Compound & Space group & Theory & Mean electron effective mass [m_e] \\
\hline
orthorhombic CaB4Se7 & Pmn21, #31 & ML-r2SCAN & 0.66 \\